# Learned estimates of DFT results for materials that may not exist

P4/nmm SnO(001) on Imma Zn2SnO4(011) [spinel (111)], fit 2
functional: ML-r²SCAN+rVV10 with HSE06 band edges
conduction-band offset (SnO minus Zn2SnO4): -0.70 eV

rhombohedral ZnSnO3(11-20)/orthorhombic SrBi2Ta2O9(100) interface
functional: ML-r²SCAN+rVV10 with HSE06 band edges
conduction-band offset (ZnSnO3 minus SrBi2Ta2O9): -0.94 eV